Y3Si4 (Immm)
functional: ML-r2SCAN
estimated electronic band gap: 0.0 eV

ThCe2 (P6/mmm)
functional: ML-r2SCAN
estimated electronic band gap: 0.0 eV

Li2PdSi (P63/mmc)
functional: ML-r2SCAN
estimated electronic band gap: 0.0 eV

Zr3Zn2CoNi5Sn6 (Immm)
functional: ML-r2SCAN
estimated electronic band gap: 0.0 eV